# Properties predicted by machine learning for possibly hypothetical materials

As2 Ca1 K2 Sr1 (space group No. 115); ML-r2SCAN+rVV10 shifted to the HSE06 gap; threshold energy for direct absorption of 10 per micrometer 2.76 eV
Ca1 Ge2 Se5 (space group No. 5); ML-r2SCAN shifted to the HSE06 gap; threshold energy for direct absorption of 10 per micrometer 2.79 eV
Cu2 Mn1 S1 Se3 Sn1 (space group No. 8); ML-r2SCAN shifted to the HSE06 gap; threshold energy for direct absorption of 10 per micrometer 1.82 eV
Au2 B2 S1 Se3 (space group No. 5); ML-r2SCAN+rVV10 shifted to the HSE06 gap; threshold energy for direct absorption of 10 per micrometer 2.78 eV
Ca1 Cu1 O6 Te1 (space group No. 149); ML-r2SCAN shifted to the HSE06 gap; threshold energy for direct absorption of 10 per micrometer 2.03 eV
Li2RaGeS4 (space group I-42m); ML-r2SCAN shifted to the HSE06 gap; threshold energy for direct absorption of 10 per micrometer 4.66 eV
Bi1 Cr1 O6 Se1 (space group No. 163); ML-r2SCAN+U shifted to the HSE06 gap; threshold energy for direct absorption of 10 per micrometer 3.64 eV
Er2 S4 Sr1 (space group No. 62); ML-r2SCAN shifted to the HSE06 gap; threshold energy for direct absorption of 10 per micrometer 4.12 eV